Neural-network predictions for possibly hypothetical materials (not calculations):

We ran ML-r2SCAN meta-GGA on Cd in Cu at 450 K and found that its Gibbs free energy of grain boundary segregation is -0.52 eV.